Estimated by a model fitted to DFT

Task: estimate the ML-predicted r2SCAN+rVV10 result for Pm-3m PrCd(111) on Fm-3m Al(100).
Answer: W_sep 1.89 J/m^2

Task: estimate the ML-predicted r2SCAN+rVV10 result for bcc Cs (111) deposited on tetragonal V₈N (100).
Answer: W_sep 0.8 J/m^2

Task: estimate the ML-predicted r2SCAN+rVV10 result for Pm-3m TiRu(100) on P63/mmc V2GaC(10-10).
Answer: W_sep 3.38 J/m^2

Q: What does ML-predicted r2SCAN+rVV10 give for cubic LuMg (100) deposited on tetragonal Ba₂OTe (001) (remark: this method failed a lab check: work of separation)?
A: The W_sep is 0.58 J/m^2.

Q: What does ML-predicted r2SCAN+rVV10 give for hexagonal BeO (112̄0) deposited on rhombohedral Ca₂PI (101̄4)?
A: The W_sep is 0.42 J/m^2.

Q: What does ML-predicted r2SCAN+rVV10 give for NiAl(110) on N-ended Ta2N(11−21) (ε-Fe2N structure) (remark: this method has passed no lab check, and failed one on pairs that react)?
A: The W_sep is 2.51 J/m^2.

Task: estimate the ML-predicted r2SCAN+rVV10 result for hexagonal NdGa₂ (101̄1) deposited on trigonal Co₂AlSi₂ (0001).
Answer: W_sep 2.47 J/m^2

Q: What does ML-predicted r2SCAN+rVV10 give for orthorhombic V₂C (111) deposited on hexagonal BaAg₅ (101̄0)?
A: The W_sep is 2.36 J/m^2.